Learned estimates of DFT results for real and hypothetical materials

We ran ML-r2SCAN meta-GGA on AuRh4Sb [Cmcm, no. 63] and found that its minimum unscreened plasma energy over polarizations is 2.9 eV.